Predictions of a model fitted to DFT for real and hypothetical materials (not simulated directly):

- Sr$_2$Ag$_4$Zn$_3$Ga in P$\bar{4}$m2: ML-r2SCAN ε$_2$^inter(3 eV) 3.2
- Mg4MnSc3 in P4/mmm: ML-r2SCAN ε$_2$^inter(3 eV) 9
- ScHf3Si2 in Imma: ML-r2SCAN ε$_2$^inter(3 eV) 14
- TmRu$_3$B in Pm$\bar{3}$m: ML-r2SCAN ε$_2$^inter(3 eV) 20
- LaTl$_2$In in P4/mmm: ML-r2SCAN ε$_2$^inter(3 eV) 6.9
- Sr$_5$Ho$_6$Mg$_3$Si$_3$Ge$_6$ in R3m: ML-r2SCAN ε$_2$^inter(3 eV) 14
- Sn$_2$Ge$_3$Bi$_8$ in Pbam: ML-r2SCAN+rVV10 ε$_2$^inter(3 eV) 14
- SrCaMg$_5$Ag$_3$ in Immm: ML-r2SCAN ε$_2$^inter(3 eV) 3.9